{"compound": "a-HfO2–IrOs interface", "method": "ML-r²SCAN", "remark": "a learned potential made the glass; this method failed a lab check", "effective workfunction Φ_eff [eV]": 4.55}
{"compound": "dibismuth tetroxide", "space_group": "P-3m1", "method": "ML-optB86b-vdW", "enthalpy of formation [eV atom⁻¹]": -0.85}
{"compound": "As–Te–S glass (17 at.% As, 19 at.% Te and 64 at.% S)", "method": "ML-r2SCAN+rVV10", "remark": "a learned potential made the glass", "E-modulus [GPa]": 14.1}
{"compound": "In(101) in contact with Y2O3(110)", "method": "ML-r2SCAN+rVV10", "remark": "this method failed a lab check", "work of interfacial separation per unit area [J/m²]": 0.88}
{"compound": "hafnium fluoride", "space_group": "P21/c", "system": "H interstitial defect (H_i)", "method": "ML-r2SCAN with HSE06 band edges", "remark": "further charges may be stable", "acceptor ionization energy (0/-) [eV]": 6.82}
{"compound": "C7H5Br2NO", "space_group": "P212121", "system": "Si replacing N (Si_N), growth conditions giving the lowest defect formation energy", "method": "ML-r2SCAN with HSE06 band edges", "remark": "further charges may be stable", "formation energy with the Fermi level at midgap [eV]": 5.28}
{"compound": "zircon-type ZrSiO4", "system": "N replacing O (N_O)", "method": "ML-r²SCAN", "remark": "further charges may be stable", "donor level (+/0) above Ev [eV]": 1.23}
{"compound": "C10H20O2Na", "space_group": "P-1", "method": "ML-r2SCAN+rVV10", "hole effective mass [m_0]": 13.6}